{"formula": "Ba3(AlO3)P", "sg": "P63/mmc", "case": "V_O center", "xc": "ML-DD-RSH-CAM", "remark": "further charges may be stable", "E(+/0) - E_VBM [eV]": 1.13}
{"formula": "GeSe3", "sg": "Pmn21", "case": "Se_i center", "xc": "ML-DD-RSH-CAM", "remark": "further charges may be stable", "E(+/0) - E_VBM [eV]": 0.84}
{"formula": "zincblende MgTe", "case": "Al_Mg center", "xc": "ML-r2SCAN+rVV10 with HSE06 band edges", "remark": "further charges may be stable", "E(+/0) - E_VBM [eV]": 2.86}
{"formula": "CsTh2As2P", "sg": "P-3m1", "case": "Se_As center", "xc": "ML-HSE06", "remark": "further charges may be stable", "E(+/0) - E_VBM [eV]": 1.10}
{"formula": "C18H18INOS", "sg": "Pm", "case": "S on O's site", "xc": "ML-r2SCAN+rVV10 with HSE06 band edges", "remark": "further charges may be stable", "E(+/0) - E_VBM [eV]": 0.24}
{"formula": "OsInGa2", "sg": "P-62m", "case": "Ni_In center", "xc": "ML-HSE06", "remark": "further charges may be stable", "E(+/0) - E_VBM [eV]": 0.18}
{"formula": "AlNb8B7O32", "sg": "I-42m", "case": "O_i center", "xc": "ML-DD-RSH-CAM", "remark": "further charges may be stable", "E(+/0) - E_VBM [eV]": 1.96}
{"formula": "GaS", "sg": "P-6m2", "case": "Br_S center", "xc": "ML-r2SCAN+rVV10 with HSE06 band edges", "remark": "further charges may be stable", "E(+/0) - E_VBM [eV]": 1.72}